{"formula": "Mg2SBr2", "sg": "R-3m", "xc": "ML-r2SCAN+rVV10 shifted to the HSE06 gap", "n(589 nm)": 2.0}
{"formula": "Zr2P2O12S", "sg": "Cc", "xc": "ML-r2SCAN shifted to the HSE06 gap", "n(589 nm)": 1.6}
{"formula": "CdReLaH6", "sg": "F-43m", "xc": "ML-r2SCAN shifted to the HSE06 gap", "n(589 nm)": 2.9}
{"formula": "TiSc2Cs2Te6", "sg": "C2/m", "xc": "ML-r2SCAN+rVV10 shifted to the HSE06 gap", "n(589 nm)": 2.8}
{"formula": "Ho2OBr3", "sg": "C2/m", "xc": "ML-r2SCAN+rVV10 shifted to the HSE06 gap", "n(589 nm)": 2.4}
{"formula": "HfZnBa2S5", "sg": "Cmc2_1", "xc": "ML-r2SCAN+rVV10 shifted to the HSE06 gap", "n(589 nm)": 2.6}
{"formula": "SnP7", "sg": "P2_1/c", "xc": "ML-r2SCAN shifted to the HSE06 gap", "n(589 nm)": 4.4}
{"formula": "B8H14AuN3O4S", "sg": "P2_1", "xc": "ML-r2SCAN+rVV10 shifted to the HSE06 gap", "n(589 nm)": 1.8}